Predictions of a model fitted to DFT (not calculations)

melt-quenched amorphous ZnO–Al2O3–SnO2 (46.4 mol% ZnO, 19 mol% Al2O3, 34.5 mol% SnO2) by ML-r²SCAN+rVV10 (remark: a learned potential made the glass) → formation energy -2.17 eV/atom
melt-quenched amorphous WO3–ZrO2 (62 mol% WO3, 38 mol% ZrO2) by ML-r²SCAN+rVV10 (remark: a learned potential made the glass) → formation energy -2.69 eV/atom
melt-quenched amorphous Y2O3–TiO2 (33.3 mol% Y2O3, 66.7 mol% TiO2) by ML-r²SCAN+rVV10 (remark: a learned potential made the glass) → formation energy -3.63 eV/atom
melt-quenched amorphous P37Te12Se51 (at.%) by ML-r²SCAN+rVV10 (remark: a learned potential made the glass) → formation energy 0.03 eV/atom
melt-quenched amorphous SnO2–Al2O3–In2O3–TeO2 (70 mol% SnO2, 14.4 mol% Al2O3, 10.6 mol% In2O3, 5 mol% TeO2) by ML-r²SCAN+rVV10 (remark: a learned potential made the glass) → formation energy -2.04 eV/atom
amorphous B40Ti26Ta24W10 by ML-r²SCAN (remark: a learned potential made the glass) → formation energy -0.30 eV/atom
a-Ni75Co8B17 (at.%) by ML-r²SCAN (remark: a learned potential made the glass) → formation energy 0.00 eV/atom
melt-quenched amorphous TiO2–Bi2O3–HfO2 (74.7 mol% TiO2, 14.9 mol% Bi2O3, 10.3 mol% HfO2) by ML-r²SCAN+rVV10 (remark: a learned potential made the glass) → formation energy -2.92 eV/atom